# Machine-learning estimates for known or invented materials (not simulated directly)

With ML-r²SCAN+rVV10, we obtain for spinel ZnSc2Te4 a N(E_F) with SOC of 0.0227 per eV per atom.

With ML-r²SCAN, we obtain for ZrScFe6Ir4 [Cmmm, no. 65] a N(E_F) with SOC of 0.582 per eV per atom.